TaN (100)/ZrS2 monolayer junction by ML-r2SCAN+rVV10 -> unrelaxed work of separation 2.10 J/m²